# A fitted model's guesses for real and hypothetical materials (not calculations)

Calculations on Ga (010) deposited on Sc₂O₃ (110) with ML-r2SCAN+rVV10 with HSE06 band edges yield an n-type SBH of 2.06 eV.
With ML-r2SCAN+rVV10, we obtain for amorphous In38Ga29Sn20Zn13 oxide (remark: a learned potential made the glass) a mass per unit volume of 6.28 g/cm^3.
Calculations on the (221) face of ThIrZr₃ (P4/mmm, no. 123) with ML-r2SCAN meta-GGA yield a work function Φ of 3.44 eV.
Calculations on Cr deposited on Si (110), with interfacial Zr with ML-r2SCAN with HSE06 band edges (remark: this method failed a lab check) yield an n-type SBH of 0.35 eV.
Calculations on the (11-21) face of Ta₆CoSn₂ (P-62m, no. 189) with ML-DFT (PBEsol) yield a work function Φ of 4.31 eV.
With ML-HSE06 hybrid DFT, we obtain for the (001) face of AgBaSb (Pnma, no. 62) (from the bulk band edges) a valence band maximum below the vacuum level of 2.67 eV.
Calculations on amorphous Ta54Al46 oxide with ML-r2SCAN+rVV10 (remark: a learned potential made the glass) yield a mass per unit volume of 6.10 g/cm^3.
Calculations on Sm₂Ti₂CrO₇ (Fdd2, no. 43) with ML-HSE06 hybrid DFT yield an E_form of -3.15 eV/atom.
With ML-r2SCAN meta-GGA, we obtain for ReSi deposited on GaAs (110) an interfacial energy of 1.61 J m-2.
Calculations on a dilute W solute in Cr (chromium) (Im-3m, no. 229) with ML-r2SCAN meta-GGA yield a solution energy referenced to the solute's elemental chemical potential of 0.78 eV.
Calculations on Sr₂Cl₄As₃Sn (P-4m2, no. 115) with ML-r2SCAN meta-GGA yield a predicted electronic band gap of 0.00 eV.
With ML-r2SCAN+rVV10, we obtain for RuAl(110) on SrO(001) (rock salt structure) (remark: this method failed a lab check) an ideal work of separation of 1.05 J m-2.
Calculations on 1L-MoSe₂ in contact with NiTe₂ with ML-r2SCAN+rVV10 with HSE06 band edges (remark: this method failed a lab check) yield an n-type SBH of 0.80 eV.
Calculations on ZrRuSi deposited on CdTe (110) with ML-r2SCAN meta-GGA yield an interfacial energy of 0.91 J m-2.
With ML-r2SCAN meta-GGA, we obtain for Tl₅NpO₆ (C2/m, no. 12) a m_e* of 10.3 m_0.
With ML-r2SCAN meta-GGA, we obtain for amorphous SiO₂/HfO₂ with a dipole layer of Ta oxide (3.6×10¹⁴ cations/cm²) (remark: a learned potential made the glass; this method failed a lab check; the HfO2 is largely crystalline) a ΔV_T of -0.220 V.
Calculations on V₂SiC (P6₃/mmc, no. 194) with ML-r2SCAN meta-GGA yield a resistivity ρ at 300 K of 23.5 uOhm cm.
With ML-r2SCAN meta-GGA, we obtain for BeTa₃O₄ (I4/mcm, no. 140) a predicted electronic band gap of 0.00 eV.
Calculations on a Ni₃Se₂ (10-11) contact to Li₂ZrF₆ (10-11) with ML-r2SCAN+rVV10 with HSE06 band edges (remark: this method failed a lab check) yield an n-type SBH of 1.93 eV.
With ML-r2SCAN meta-GGA, we obtain for ZnAl₃GeN₅ (Cm, no. 8) a m_e* of 0.30 m_0.
With ML-HSE06 hybrid DFT, we obtain for the Ac self-interstitial in Cs₄Ac₃BiS₈ (R-3m, no. 166) (remark: further charges may be stable) an ε(+/0) − E_v of 2.74 eV.
With ML-r2SCAN meta-GGA, we obtain for OSi5Hf (I-4m2) an E_form of -0.67 eV/atom.
Calculations on P on Sn's site in Ca4SnP4 (R-3) with ML-r2SCAN with HSE06 band edges (remark: further charges may be stable) yield an ε(+/0) − E_v of 1.08 eV.
With ML-r2SCAN+rVV10, we obtain for double-layer MgSi₄H₂O₄(H₂O)₂ (remark: this method failed a lab check) a W_sep of 0.193 J m-2.